Machine-learning estimates, not calculations

Fm-3m LiCl(100) on P63/mmc YSF(10-10) was studied in ML-predicted r²SCAN+rVV10, where its interfacial work of separation equals 0.35 J/m2.

Within ML-predicted r²SCAN+rVV10, Pt(001) on top of RuB2(110) (remark: this method has passed no lab check, and failed one on pairs that react) is found to have an interfacial work of separation of 4.7 J/m2.

P6/mmm YB2(10-11) on P63/mmc MoS2(0001) was studied in ML-predicted r²SCAN+rVV10 (remark: this method failed a lab check: work of separation), where its interfacial work of separation equals 0.93 J/m2.

Within ML-predicted r²SCAN+rVV10, PtGe(101) deposited on Mo2B(101) is found to have an interfacial work of separation of 3.61 J/m2.

Ni(111) deposited on hexagonal Co(10-11) was studied in ML-predicted r²SCAN+rVV10, where its interfacial work of separation equals 4.26 J/m2.

Within ML-predicted r²SCAN+rVV10, ThS2(001) deposited on Ba2PbO4(001) is found to have an interfacial work of separation of 1.6 J/m2.

Within ML-predicted r²SCAN+rVV10, Fe(110) on top of PdSi(111) (remark: this method has passed no lab check, and failed one on pairs that react) is found to have an interfacial work of separation of 3.7 J/m2.

P4/nmm Ta2Se(001) on P63/mmc Cr2AlC(0001) was studied in ML-predicted r²SCAN+rVV10, where its interfacial work of separation equals 1.89 J/m2.

Within ML-predicted r²SCAN+rVV10, Lu(0001) deposited on BaS(100) (remark: this method failed a lab check: work of separation) is found to have an interfacial work of separation of 1.01 J/m2.

Within ML-predicted r²SCAN+rVV10, Tb(0001) deposited on RbNdS2(0001) (remark: this method failed a lab check: work of separation) is found to have an interfacial work of separation of 0.03 J/m2.

Rh(100) deposited on Ag2ZnSiO4(010) was studied in ML-predicted r²SCAN+rVV10 (remark: this method failed a lab check: work of separation), where its interfacial work of separation equals 2.13 J/m2.

Within ML-predicted r²SCAN+rVV10, Au(100) deposited on CaPdF6(11-20) (remark: this method failed a lab check: work of separation) is found to have an interfacial work of separation of 1 J/m2.

Within ML-predicted r²SCAN+rVV10, BaCu2O2(001) deposited on monoclinic Al2O3(100) is found to have an interfacial work of separation of 0.93 J/m2.

SiTe2(01-11) deposited on TaB(111) was studied in ML-predicted r²SCAN+rVV10, where its interfacial work of separation equals 2.33 J/m2.

CuPd(110) on top of MoN(10−11) was studied in ML-predicted r²SCAN+rVV10 (remark: this method has passed no lab check, and failed one on pairs that react), where its interfacial work of separation equals 3.17 J/m2.

Sr(001) on LaInO3(001) (orthorhombic perovskite structure) was studied in ML-predicted r²SCAN+rVV10 (remark: this method failed a lab check: a work of adhesion's change between two substrates), where its interfacial work of separation equals 1.82 J/m2.

YPd3(100) deposited on CoCr2O4(100) was studied in ML-predicted r²SCAN+rVV10 (remark: this method failed a lab check: work of separation), where its interfacial work of separation equals 2.99 J/m2.

Ta3B2(100) deposited on MgBe2N2(0001) was studied in ML-predicted r²SCAN+rVV10 (remark: this method failed a lab check: work of separation), where its interfacial work of separation equals 1.48 J/m2.

Within ML-predicted r²SCAN+rVV10, CeO2(110) deposited on KF(100) is found to have an interfacial work of separation of 0.87 J/m2.

Zr2Si(101) deposited on VNi3(101) was studied in ML-predicted r²SCAN+rVV10, where its interfacial work of separation equals 4.62 J/m2.

IrO2(110) deposited on AgCl(100) was studied in ML-predicted r²SCAN+rVV10 (remark: this method failed a lab check: work of separation), where its interfacial work of separation equals 1.2 J/m2.

Within ML-predicted r²SCAN+rVV10, Ta(110) on top of Si-terminated V3Si(111) (remark: this method has passed no lab check, and failed one on pairs that react) is found to have an interfacial work of separation of 4.66 J/m2.

Within ML-predicted r²SCAN+rVV10, LaAsTe(101) deposited on SrAgP(10-10) is found to have an interfacial work of separation of 0.66 J/m2.

Within ML-predicted r²SCAN+rVV10, ZrRu(111) deposited on ScTaO4(010) (remark: this method failed a lab check: work of separation) is found to have an interfacial work of separation of 1.9 J/m2.

Within ML-predicted r²SCAN+rVV10, PtSn(10-10) deposited on Cs2HgO2(001) (remark: this method failed a lab check: work of separation) is found to have an interfacial work of separation of 0.37 J/m2.

Within ML-predicted r²SCAN+rVV10, Fm-3m Cu(111) on P-421m BaS3(100) (remark: this method failed a lab check: work of separation) is found to have an interfacial work of separation of 1.59 J/m2.

NbSi2(10-10) deposited on MnS(100) was studied in ML-predicted r²SCAN+rVV10 (remark: this method failed a lab check: work of separation), where its interfacial work of separation equals 1.5 J/m2.

PtSn(10-10) deposited on Co2FeAl(110) was studied in ML-predicted r²SCAN+rVV10, where its interfacial work of separation equals 2.8 J/m2.

P6/mmm ThNi2(10-10) on P63/mmc LiO(10-10) was studied in ML-predicted r²SCAN+rVV10 (remark: this method failed a lab check: work of separation), where its interfacial work of separation equals 3.65 J/m2.

Within ML-predicted r²SCAN+rVV10, P6/mmm LaGa2(0001) on Pm-3m LaB6(111) is found to have an interfacial work of separation of 1.72 J/m2.

Pnma YScO3(100) on P-4m2 InGaSb2(100) [zincblende (110)] was studied in ML-predicted r²SCAN+rVV10, where its interfacial work of separation equals 0.64 J/m2.

P63/mmc Lu(10-10) on Cm AlGa3N4(010) [wurtzite (11-20)] was studied in ML-predicted r²SCAN+rVV10 (remark: this method failed a lab check: work of separation), where its interfacial work of separation equals 3.09 J/m2.